Estimates, from a fitted model

Columns: ML-estimated formation enthalpy per atom [eV/atom]; ML-estimated hardness [GPa]; ML-estimated Debye temperature [K]; ML-estimated melting point T_m [K]; ML-estimated tensile modulus [GPa]
KIn3Br10 = -1.17, 0.55, 120, 580, 16
Fe$_{1.023}$Sb$_{0.97}$As$_{0.03}$ = -0.09, 5.0, 320, 1300, 150
Mg$_{3}$O$_{2}$ = -2.33, 6.3, 720, 2000, 180
RbKO = -1.24, 1.0, 220, 900, 29
CaP$_{2}$ = -0.87, 4.6, 400, 1400, 80
CuBi$_{2}$ = 0.05, 1.9, 150, 630, 50
monoclinic C$_{6}$Br$_{6}$ (P2$_{1}$/c, No. 14) = 0.09, 1.2, 170, 580, 16
InC = 0.60, 7.3, 330, 1200, 150
TiGa$_{2}$Pb = -0.27, 2.2, 270, 1100, 120
P$_{5}$N$_{3}$ = -0.05, 10, 450, 1000, 110
In3Ni = -0.17, 3.1, 240, 820, 90
Hg$_{2}$Au = -0.06, 0.9, 120, 560, 40
Gd$_{4}$Zn$_{23}$Cu$_{6}$ = -0.29, 4.1, 320, 1200, 120
Ni2AgN = 0.08, 3.8, 300, 1200, 140
In5Rh3 = -0.44, 4.3, 270, 1300, 130
MnCu = -0.02, 2.6, 360, 1300, 130
Li$_{8}$SiTe$_{6}$ = -0.95, 1.5, 190, 1100, 29
MgSeS3 (P21/m) = -0.68, 2.0, 270, 750, 47
Nd$_{4}$Bi$_{2}$O$_{9}$ = -2.85, 5.3, 300, 1800, 110
LiSiHN$_{2}$ = -0.99, 6.5, 710, 1200, 120
Li2SnH6O6 = -1.49, 1.4, 480, 820, 68
Cs$_{2}$KLaCl$_{6}$ = -2.47, 0.63, 160, 1100, 21
Co$_{2}$Sn$_{2}$O$_{7}$ = -1.60, 13, 540, 1800, 260
cubic PdTe$_{3}$ (Fm$\bar{3}$m, No. 225) = -0.26, 1.9, 200, 920, 69
Ho2Zn3O6 = -2.76, 7.0, 400, 2000, 150
Sr$_{3}$H$_{2}$I$_{8}$ = -1.44, 0.67, 120, 640, 19
Cr$_{2}$C = -0.16, 15, 660, 1900, 330
KGd3ICl9 = -2.47, 1.2, 190, 890, 32
CaCl = -2.10, 1.0, 290, 1200, 44
Tl$_{3}$BiSe$_{4}$ = -0.33, 0.69, 130, 790, 31
Gd$_{3}$LuCd$_{3}$Ni$_{6}$ = -0.37, 4.0, 240, 1300, 100
Rh2AlSi = -0.94, 10, 440, 2000, 250